# Output of a DFT surrogate

Calculations on the (211) surface of Ru3Au (P4/mmm) with ML-DFT (r2SCAN) yield a surface formation energy of 2.09 J m⁻².
With ML-DFT (r2SCAN), we obtain for the (01-11) surface of Sc2Au4CdAl (P-3m1) a surface formation energy of 1.27 J m⁻².
With ML-r2SCAN+rVV10, we obtain for Na6MnTe4 (P63mc) (remark: without LO-TO splitting) a highest-frequency Γ mode without LO–TO splitting of 209 cm-1.
With ML-hybrid DFT (HSE06), we obtain for triclinic FeBi₈(PF₆)₇F₆ (P1, No. 1) a predicted bandgap of 3.33 eV.
Calculations on amorphous Si59Al37La4 oxide with ML-hybrid DFT (HSE06) (remark: a learned potential made the glass) yield a predicted electronic gap counting tail states of 5.70 eV.
Calculations on Pnma Ni3B(010) on Fm-3m Cu(100) with ML-r2SCAN+rVV10 (remark: this method failed a lab check) yield an ideal work of separation (W_sep) of 4.10 J m⁻².
Calculations on Ca migration by the vacancy mechanism in Ca3MoN4 (Pmn21) (charge: 2, path: the easiest) with ML-HSE06 on a learned potential's paths yield a migration barrier of 1.05 eV.
With ML-r2SCAN+rVV10 with HSE06 band edges, we obtain for F-43m NiMnSb(100) on 4H SiC(11-20), fit 2 (remark: this method failed a lab check) a barrier height Φ_Bn of 1.71 eV.
With ML-r2SCAN+rVV10 with HSE06 band edges, we obtain for Cu₃Au(111)/monolayer SnSe (remark: this method failed a lab check) a barrier height Φ_Bn of 0.81 eV.
With ML-HSE06+SOC, we obtain for the In₀.₈₇₅Al₀.₁₂₅As/Al₀.₄₃₇₅Ga₀.₅₆₂₅As₀.₀₆₂₅Sb₀.₉₃₇₅ heterojunction grown on In₀.₅₄Al₀.₄₆As(001) (remark: this method failed a lab check) an electron barrier from the first layer into the second layer of 0.96 eV.
Calculations on tetragonal ZrOsSi₃ (I4mm, No. 107) with ML-DFT (r2SCAN) yield an intrinsic resistivity at 300 K of 37.1 μΩ·cm.
With ML-r2SCAN with HSE06 band edges, we obtain for a strontium-on-magnesium antisite defect in trigonal SrMg₂N₂ (P3̄m1, No. 164) (remark: further charges may be stable) an E(+/0) - E_VBM of 0.35 eV.
Calculations on amorphous S13Ga17O28Se42 with ML-r2SCAN+D3 (remark: a learned potential made the glass) yield a predicted band gap (tail states excluded) of 1.66 eV.
Calculations on monoclinic C₁₂H₃₀Cl₃CoN₆ (Pc, No. 7) with ML-r2SCAN+rVV10 yield a hole eff. mass of 26.0 m_e.
Calculations on Ti₂Pd₃ deposited on AlP(110) with ML-r2SCAN with HSE06 band edges (remark: this method failed a lab check) yield a barrier height Φ_Bn of 0.71 eV.
Calculations on a two-layer CdAlCl₄ slab with ML-r2SCAN+rVV10 (remark: this method failed a lab check) yield a work of adhesion (W_ad) of 0.165 J m⁻².